crystal	space group	case	method	surface energy [J/m2]
Zr3B2N2	No. 194	(10-10) surface	ML-r²SCAN	2.52